Machine-learning estimates, not calculations

Q: What does estimated r2SCAN+rVV10 give for perovskite Ti₃AlC(100)/bcc vanadium(100)?
A: The interface separation energy is 4.97 J/m².

Q: What does estimated r2SCAN+rVV10 give for orthorhombic platinum dioxide (010)/cubic YNiBi(110)?
A: The interface separation energy is 3.9 J/m².

Task: estimate the estimated r2SCAN+rVV10 result for a ruthenium(0001)/aluminium diboride-structured yttrium diboride (101̄1) stack (remark: this method has passed no lab check, and failed one on pairs that react).
Answer: work of interfacial separation per unit area 3.93 J/m²

Task: estimate the estimated r2SCAN+rVV10 result for fcc aluminum(100)/tetragonal V₈N(100).
Answer: interface separation energy 4.03 J/m²